Approximate values from a learned model for materials that may not exist (not calculations):

Er3S4 [Cmmm] by ML-DFT-r2SCAN → formation energy -2.4 eV per atom
AlTi3P4 [R3] by ML-DFT-r2SCAN → bulk modulus 134 GPa
film of Co2MnSi(111) [Fm-3m] on GaN(0001) [P6_3/mmc] by ML-r2SCAN+rVV10 with HSE06 band edges (remark: this method failed a lab check) → electron barrier 0.9 eV
Pd16P7 [I-43m], phosphorus vacancy migration, path: the easiest by ML-r2SCAN on a learned potential's paths → migration barrier 1.0 eV
I41/amd YSi2(001) on I41/amd SnO2(101) by ML-r2SCAN+rVV10 with HSE06 band edges (remark: this method failed a lab check) → electron barrier -0.4 eV
amorphous zirconium tellurium germanium oxide (Zr0.66Te0.26Ge0.08O2) by ML-r2SCAN+rVV10 (remark: a learned potential made the glass) → formation energy -2.8 eV/atom
VPt on Si(110), with segregated Pt by ML-r2SCAN with HSE06 band edges (remark: this method failed a lab check) → electron barrier 0.7 eV
ZnSe2O6 [Pmn2_1], (210) surface plane, from the bulk band edges by ML-r2SCAN+U → ionization potential 8.1 eV